Estimated by a model fitted to DFT

Crystal & Functional & Remark & Work of separation W$_{sep}$ [J/m^2] \\
\hline
P63/mmc Ti3SiC2(0001) on P63/mmc Pt2B(0001) & ML-r2SCAN+rVV10 & - & 6.22 \\
orthorhombic PdSi(101)/hexagonal Na$_3$As(0001) junction & ML-r2SCAN+rVV10 & this method failed a lab check: work of separation & 1.02 \\
La(001) in contact with ZnAl$_2$O$_4$(001) & ML-r2SCAN+rVV10 & this method failed a lab check: a work of adhesion's change between two substrates & 1.68 \\
Fm-3m Rh2P(111) on P-3m1 CaMg2Sb2(0001) & ML-r2SCAN+rVV10 & this method failed a lab check: work of separation & 1.59 \\
cubic NiAl(111)/hexagonal WC(10$\bar{1}$0) junction & ML-r2SCAN+rVV10 & - & 4.31 \\
B$_{27}$-TiB(210)/hexagonal NbN(10$\bar{1}$0) junction & ML-r2SCAN+rVV10 & - & 3.22 \\
D88 Ti$_5$Si$_3$(10$\bar{1}$0)/orthorhombic Na$_2$S$_5$(011) junction & ML-r2SCAN+rVV10 & this method failed a lab check: work of separation & 3.55 \\
rutile RuO$_2$(100)/cubic ZnS(110) junction & ML-r2SCAN+rVV10 & this method failed a lab check: work of separation & 0.62 \\
hexagonal TiB$_2$(0001)/MAX-phase Ti$_2$GaN(10$\bar{1}$1) junction & ML-r2SCAN+rVV10 & - & 4.64 \\
Fe(110) in contact with TiB(101) & ML-r2SCAN+rVV10 & this method has passed no lab check, and failed one on pairs that react & 4.44 \\
P-6m2 WC(10-10) on P42/mnm ZnF2(100) & ML-r2SCAN+rVV10 & this method failed a lab check: work of separation & 0.54 \\
I4/mcm Ta2B(001) on P4mm PbTiO3(100) & ML-r2SCAN+rVV10 & this method failed a lab check: work of separation & 3.3 \\
P6/mmm ThNi2(0001) on I4/mcm CsN3(110) & ML-r2SCAN+rVV10 & this method failed a lab check: work of separation & 0.31 \\
tetragonal TiAl(110)/cubic CsCl(110) junction & ML-r2SCAN+rVV10 & this method failed a lab check: work of separation & 0.44 \\
C2/c BiVO4(11-1) on R-3c TeO3(01-12) & ML-r2SCAN+rVV10 & - & 0.76 \\
hexagonal Zr(10$\bar{1}$1)/tetragonal YSi$_2$(103) junction & ML-r2SCAN+rVV10 & - & 3.14 \\